Q: What does an ML model of the study of adsorption in HSE06+D4 (starting from r2SCAN's structures) give for a CuSb7Te8AsPt7(102) slab in Pc?
A: The adsorption energy of CO by HSE06+D4 is -1.0 eV.

Q: What does ML-r²SCAN give for a Co7B3(102) slab in Pbcm?
A: The surface energy is 2.7 J/m².